Surrogate-model predictions

[ML-HSE06] diamond, P substituting for C as a nearest neighbour of an extra H atom between lattice sites: binding energy for P_C(+1) + H_i(0) → P_C–H_i(+1) = -0.22 eV
[ML-HSE06] monoclinic HfO2, nearest-neighbour pair of Mg on the Hf sublattice and B substituting for Hf: complex binding energy with E_F at the host's own trapped hole's level = 0.77 eV
[ML-estimated HSE06] sphalerite ZnTe, nearest-neighbour pair of P occupying one Te site and interstitial Cr: pair binding energy (P_Te(-1) + Cr_i(+2) → P_Te–Cr_i(+1)) = 1 eV
[ML-predicted HSE06] β-Ga2O3, Zr on Ga's site next to interstitial Cu: neutral complex dissociation energy = 0.92 eV